# Machine-learning estimates for possibly hypothetical materials

With ML-r2SCAN+rVV10 with HSE06 band edges, we obtain for 1L-ZrNCl supported on NiTe2 (remark: this method failed a lab check) an n-type SBH of 0.25 eV.
Calculations on monolayer InSe on TaN(110) with ML-r2SCAN+rVV10 with HSE06 band edges (remark: this method failed a lab check) yield an n-type SBH of 0.99 eV.
With ML-r2SCAN+rVV10 with HSE06 band edges, we obtain for 1L-WSe2 supported on TaS2 (remark: this method failed a lab check) an n-type SBH of 1.94 eV.
Calculations on monolayer PdSe2 on Ta(110) with ML-r2SCAN+rVV10 with HSE06 band edges (remark: this method failed a lab check) yield an n-type SBH of 1.17 eV.
Calculations on 1L-GaTe supported on Ga(010) with ML-r2SCAN+rVV10 with HSE06 band edges (remark: this method failed a lab check) yield an n-type SBH of 0.66 eV.
Calculations on 1L-α-In2Se3 (tetrahedral In down) supported on As(01-12) with ML-r2SCAN+rVV10 with HSE06 band edges (remark: this method failed a lab check) yield an n-type SBH of 0.53 eV.
Calculations on 1L-GeSe supported on TiTe2 with ML-r2SCAN+rVV10 with HSE06 band edges (remark: this method failed a lab check) yield an n-type SBH of 1.62 eV.
Calculations on 1L-WSi2N4 supported on Pb(100) with ML-r2SCAN+rVV10 with HSE06 band edges (remark: this method failed a lab check) yield an n-type SBH of 0.78 eV.
With ML-r2SCAN+rVV10 with HSE06 band edges, we obtain for 1L-HfS2 supported on Au(110) (remark: this method failed a lab check) an n-type SBH of 0.29 eV.
With ML-r2SCAN+rVV10 with HSE06 band edges, we obtain for 1L-PdS2 supported on Sb(01-12) (remark: this method failed a lab check) an n-type SBH of 0.48 eV.
Calculations on 1L-SnSe supported on Au(110) with ML-r2SCAN+rVV10 with HSE06 band edges (remark: this method failed a lab check) yield an n-type SBH of 0.79 eV.
Calculations on monolayer WS2 on ZrSiSe with ML-r2SCAN+rVV10 with HSE06 band edges (remark: this method failed a lab check) yield an n-type SBH of 1.16 eV.
Calculations on monolayer WSSe (S side down) on Y(10-10) with ML-r2SCAN+rVV10 with HSE06 band edges (remark: this method failed a lab check) yield an n-type SBH of 0.76 eV.
With ML-r2SCAN+rVV10 with HSE06 band edges, we obtain for 1L-BiOBr supported on Pd(110) (remark: this method failed a lab check) an n-type SBH of -0.22 eV.
Calculations on 1L-ZrSe3 supported on NiTe2 with ML-r2SCAN+rVV10 with HSE06 band edges (remark: this method failed a lab check) yield an n-type SBH of 0.41 eV.
With ML-r2SCAN+rVV10 with HSE06 band edges, we obtain for 1L-antimonene supported on Re(0001) (remark: this method failed a lab check) an n-type SBH of 0.76 eV.
With ML-r2SCAN+rVV10 with HSE06 band edges, we obtain for monolayer PdS2 on Sn(100) (remark: this method failed a lab check) an n-type SBH of 0.48 eV.
Calculations on 1L-ZrS2 supported on ZrTe2 with ML-r2SCAN+rVV10 with HSE06 band edges (remark: this method failed a lab check) yield an n-type SBH of 0.27 eV.
With ML-r2SCAN+rVV10 with HSE06 band edges, we obtain for 1L-SnO supported on Au(100) (remark: this method failed a lab check) an n-type SBH of 1.57 eV.
Calculations on 1L-SnO supported on W(100) with ML-r2SCAN+rVV10 with HSE06 band edges (remark: this method failed a lab check) yield an n-type SBH of 2.01 eV.
Calculations on 1L-GeS supported on Ir(111) with ML-r2SCAN+rVV10 with HSE06 band edges (remark: this method failed a lab check) yield an n-type SBH of 1.02 eV.
Calculations on monolayer PdS2 on Au(111) with ML-r2SCAN+rVV10 with HSE06 band edges (remark: this method failed a lab check) yield an n-type SBH of 0.59 eV.
Calculations on 1L-Bi2Se3 supported on CuZn(110) with ML-r2SCAN+rVV10 with HSE06 band edges (remark: this method failed a lab check) yield an n-type SBH of -0.81 eV.
With ML-r2SCAN+rVV10 with HSE06 band edges, we obtain for 1L-Sb2Te3 supported on TiTe2 (remark: this method failed a lab check) an n-type SBH of 0.39 eV.
With ML-r2SCAN+rVV10 with HSE06 band edges, we obtain for 1L-ZrS2 supported on NiSi2(110) (remark: this method failed a lab check) an n-type SBH of 0.35 eV.
Calculations on 1L-PtTe2 supported on Rh(110) with ML-r2SCAN+rVV10 with HSE06 band edges (remark: this method failed a lab check) yield an n-type SBH of 1.03 eV.
With ML-r2SCAN+rVV10 with HSE06 band edges, we obtain for monolayer PbI2 on In(001) (remark: this method failed a lab check) an n-type SBH of -0.20 eV.
Calculations on monolayer PtTe2 on VSe2 with ML-r2SCAN+rVV10 with HSE06 band edges (remark: this method failed a lab check) yield an n-type SBH of 0.83 eV.
Calculations on 1L-GaSe supported on Co(10-10) with ML-r2SCAN+rVV10 with HSE06 band edges (remark: this method failed a lab check) yield an n-type SBH of 0.76 eV.
Calculations on 1L-Bi2Se3 supported on ZrSiS with ML-r2SCAN+rVV10 with HSE06 band edges (remark: this method failed a lab check) yield an n-type SBH of -0.51 eV.
Calculations on monolayer PtSe2 on Sb(0001) with ML-r2SCAN+rVV10 with HSE06 band edges (remark: this method failed a lab check) yield an n-type SBH of 0.41 eV.
With ML-r2SCAN+rVV10 with HSE06 band edges, we obtain for 1L-ZrS3 supported on ZrTe2 (remark: this method failed a lab check) an n-type SBH of 0.36 eV.